Approximate values from a learned model (not calculations).

Crystal & Space group & System & Theory & Remark & Result \\
\hline
non-crystalline Bi$_{0.51}$Al$_{0.49}$O$_{1.5}$ & - & - & ML-r2SCAN+rVV10 & a learned potential made the glass & Young's modulus of elasticity 73 GPa \\
CuCd$_2$BS$_4$(110) surface & Pmn2$_1$ & - & ML-r²SCAN & - & surface energy per unit area 0.3 J m⁻² \\
intermetallic Mg$_2$Ir$_3$Pd$_2$ & I4/mmm & - & ML-r²SCAN & - & estimated energy band gap 0.0 eV \\
intermetallic Sc$_2$ZnRh$_6$ & Immm & - & ML-HSE & - & estimated energy band gap 0.0 eV \\
intermetallic HfRh$_4$In$_3$ & I4/mmm & - & ML-r2SCAN+rVV10 & - & ω$_p$ 4.0 eV \\
NaTaO$_3$–KTaO$_3$ heterointerface (substrate: KNbO$_3$(001)) & - & - & an ML model of a dielectric-dependent hybrid + SOC & this method failed a lab check & VBM of the first layer relative to the second layer 0.0 eV \\
ReHg7As7P6 & R3 & - & ML-r²SCAN & - & formation energy per atom 0.1 eV/atom \\
In$_{0.4375}$Ga$_{0.5625}$As–Zn$_{0.5}$Cd$_{0.5}$S$_{0.9375}$Se$_{0.0625}$ heterointerface (substrate: Zn$_{0.625}$Cd$_{0.375}$Se(001)) & - & - & ML-HSE06 + SOC & this method failed a lab check & VBM of the first layer relative to the second layer 1.3 eV \\
HfW$_2$(111) deposited on SrO$_2$(001) & - & - & ML-r2SCAN+rVV10 & this method failed a lab check & ideal work of separation 7.0 J m⁻² \\
intermetallic Zn$_3$W$_2$Al & P4/mmm & - & ML-r²SCAN & - & estimated energy band gap 0.0 eV \\
DyH$_2$I(0001) surface & P-3m1 & - & ML-r2SCAN+rVV10 & 4f levels left out & ionization potential (IP) 5.5 eV \\
francium potassium zinc oxide (Fr$_2$K$_4$Zn$_2$O$_5$) & C2/m & - & ML-r²SCAN & - & effective mass of holes 12 m_0 \\
barium beryllium bismuth hydride (BaBeBiH) & P-3m1 & - & ML-r²SCAN & - & ε$_{elec}$ from r2SCAN 10 \\
barium manganese oxide (Ba$_4$Mn$_3$O$_{10}$) & Cmce & Ba vacancy (V$_{Ba}$) diffusion, ion charge: 2, path: the easiest & ML-HSE06 on a learned potential's paths & - & E$_{mig}$ 1.9 eV \\
non-crystalline Ge$_{0.28}$Sb$_{0.18}$Te$_{0.54}$ & - & - & an ML model of a learned potential & - & mass per unit volume 5.7 g/cm³ \\
HfS$_2$(0001) contacted by CuAl$_2$(101) & - & - & ML-r2SCAN+rVV10 with HSE06 band edges & this method failed a lab check & E$_c$ − E$_F$ at the interface 0.2 eV \\